Estimated by a model fitted to DFT

compound, theory, remark, work of separation [J m⁻²]
P4/mbm YB4(001) on C2/m Nb2Se(001), ML-predicted r2SCAN+rVV10, -, 1.79
cubic ScSe(100) on a cubic RbF(100) substrate, ML-predicted r2SCAN+rVV10, this method failed a lab check: work of separation, 0.53
hexagonal PtSb(10-11) on a bcc Li(110) substrate, ML-predicted r2SCAN+rVV10, -, 2.38
Pm-3m LaZn(110) on I-43d Sc4C3(110), ML-predicted r2SCAN+rVV10, this method failed a lab check: work of separation, 2.2
rhombohedral MoS2(0001) on an orthorhombic Zn2SnO4(010) [spinel (110)] substrate, ML-predicted r2SCAN+rVV10, -, 0.49
cubic LaS(100) on a pyrite-type PdAs2(110) substrate, ML-predicted r2SCAN+rVV10, -, 1.66
rock-salt KI(110) on an orthorhombic BaPbO3(121) substrate, ML-predicted r2SCAN+rVV10, -, 0.43
Cc Cu2GeS3(010) on Ibam Ba2ZnSb2(010), ML-predicted r2SCAN+rVV10, -, 0.8